Estimates, from a fitted model

# ML-estimated energy gap [eV]; ML-estimated Debye temperature [kelvin]; ML-estimated formation enthalpy [eV/atom]
LaIn2.3Ga0.7S6 is 1.95 262 -1.2
RbNa0.02Au0.98Cl4 is 2.33 121 -1.1
Cu4P12Sm is 0.91 449 -0.37
Sb2Se2.3S0.7 is 1.22 181 -0.26
La3Si2O8Br is 5.96 402 -3.5
AgCd3PSe6 is 1.73 179 -0.45
tetragonal Ga2SnTe (I-42d) is 0.62 240 -0.23
AsCd3ISe4 is 2.14 164 -0.49
NH6P0.7Ta0.3O4 is 5.17 355 -1.3
AsCsS2 is 2.63 141 -0.77
CdIn2Se3.8Te0.2 is 1.60 182 -0.66
Al2SnGeS6 is 2.25 264 -0.9
K4EuAs2Se8 is 1.34 157 -1.0
NaFe2S3 is 0.82 252 -0.79
tetragonal Cd0.5Cu0.5FeOSe (P4/nmm) is 0.92 236 -0.9
Cl2Na4O is 4.33 348 -1.8
BrHg3IO2 is 2.21 119 -0.55
H7Li3Os is 3.29 431 -0.34
Al2AsNa7S10Sr is 2.93 288 -1.3
Cu2KPSe4 is 2.21 218 -0.49
Ge6Lu2Rh6S3Se15 is 1.10 231 -0.66
B2Te3 is 1.58 188 0.06
K2Ta3Mn2O6F9 is 4.10 314 -3.1
HN2Ta is 2.24 394 -0.74
Cd2Cl30Cs10Sb4W is 2.73 153 -1.6
rhombohedral CuC0.2In0.8SN (R3m) is 1.53 276 -0.15
Be2Na4O5Rb2 is 3.93 377 -2.0
RbAsI2F10 is 3.12 164 -1.9
Ge2MnOSr2Te6 is 1.12 173 -1.0
Be3Rb2S7Zn3 is 4.21 321 -1.2
monoclinic LiNa2O6Rb3Se (Cc) is 4.10 282 -1.7
trigonal Zr0.7209Hf0.0891Se2 (P-3m1) is 0.92 217 -1.4